Ni2SrB2 (I4/mmm) | ML-DFT (r2SCAN) | ωp,min 2.29 eV
Ga13Ir2 (P-1) | ML-DFT (r2SCAN) | ωp,min 2.95 eV
ordered Pt3In0.25Al0.75 (P4/mmm) | ML-DFT (r2SCAN) | ωp,min 3.55 eV
Mo2HfC4 (Immm) | ML-DFT (r2SCAN) | ωp,min 3.48 eV
Cu3Ni2Sr (P4mm) | ML-DFT (r2SCAN) | ωp,min 3.09 eV
Sn2TcIn2Y8N6 (P-6m2) | ML-DFT (r2SCAN) | ωp,min 0.83 eV
MnRh2Sb4 (P-4m2) | ML-r2SCAN+rVV10 | ωp,min 1.93 eV
CuPt2Si2 (P-3m1) | ML-DFT (r2SCAN) | ωp,min 4.34 eV
In4Au2Ga (C2/m) | ML-DFT (r2SCAN) | ωp,min 5.40 eV
ordered Ti0.5Zr0.5Pt3 (Pmmm) | ML-DFT (r2SCAN) | ωp,min 1.93 eV
Zn11Sb3 (I4) | ML-DFT (r2SCAN) | ωp,min 4.46 eV
Ga5Zr (I4/mmm) | ML-DFT (r2SCAN) | ωp,min 4.60 eV
Al2Ag3La3 (Cmcm) | ML-DFT (r2SCAN) | ωp,min 2.02 eV
NbHfAs (Pnma) | ML-DFT (r2SCAN) | ωp,min 2.89 eV
Ga2CuRh4Mg (P4/mmm) | ML-DFT (r2SCAN) | ωp,min 5.04 eV
BaYPd8P2 (P6/mmm) | ML-DFT (r2SCAN) | ωp,min 2.43 eV
Fe24RbKGe12 (P1) | ML-DFT (r2SCAN) | ωp,min 1.44 eV
La2AuZnGe2 (Pmm2) | ML-DFT (r2SCAN) | ωp,min 2.19 eV
Y11ZnGaC (Pmm2) | ML-DFT (r2SCAN) | ωp,min 1.02 eV
PtSc6S5 (C2/m) | ML-DFT (r2SCAN) | ωp,min 1.75 eV
Sc3Al4Co2B4Au2 (P-62m) | ML-DFT (r2SCAN) | ωp,min 1.94 eV
Mo3V2Pa2 (C2/m) | ML-DFT (r2SCAN) | ωp,min 3.20 eV
Au8Pt29Nb3Zr8 (Cmcm) | ML-DFT (r2SCAN) | ωp,min 1.74 eV
Ni6Zn4Mg2Ca2Ba (P31m) | ML-DFT (r2SCAN) | ωp,min 2.62 eV
ordered MgIn1.75Ga0.25 (P-1) | ML-DFT (r2SCAN) | ωp,min 6.40 eV
Pd2VS2O (P4_2/mmc) | ML-DFT (r2SCAN) | ωp,min 1.31 eV
Al5RhLa (P4/mmm) | ML-DFT (r2SCAN) | ωp,min 3.38 eV
Rh2NiSc4 (R-3m) | ML-DFT (r2SCAN) | ωp,min 3.87 eV
Hf2CrAl (P4/mmm) | ML-DFT (r2SCAN) | ωp,min 2.58 eV
ZnHf3N (Cmcm) | ML-DFT (r2SCAN) | ωp,min 2.41 eV
MnCa2BaAs2 (P4/mmm) | ML-DFT (r2SCAN) | ωp,min 0.82 eV
PtOsRe6 (P-6m2) | ML-DFT (r2SCAN) | ωp,min 4.94 eV